Estimates, from a fitted model

Columns: ML-estimated static relative permittivity; ML-estimated bulk modulus B [GPa]
Na2PbH10O8: 7.8, 30.8
SrTi₀.₇Si₀.₃O₃: 105, 170
SrCo0.9108Ni0.0092In0.16Si1.92O6: 8.2, 107
Ca₀.₅₃K₀.₄₇SbO₃: 13.0, 107
BaInCoO₄: 14.3, 114
ZrNi₅B₂O₁₀: 10.2, 178
erbium(III) hydride: 15.7, 90
ScGaZnSe4: 12.0, 44.6
Te₂AlCr: 12.0, 35.6
TmTiTaO₆: 26.2, 161
CaIF: 8.3, 24.4
DyNbO6Ti: 27.0, 155
Pr₂MnFeO₆: 21.7, 152
Rb₆B₈Te₃ [#18]: 8.0, 24.8
SrBiPS₅: 18.4, 32.2
Te0.05S0.95: 7.0, 10.3
Bi₂CoMnO₆: 28.8, 111
RbSbWO₆: 18.4, 99
Sr₃EuP₃O₁₂: 9.9, 96
Ti₂N₃H: 71, 158
SrMnSO [#186]: 11.0, 64
NaZnSbO₄ [#148]: 9.0, 86
Sr₃CoNb₂O₉: 31.9, 151
CaSn₀.₂₈Ti₀.₇₂O₃: 96, 166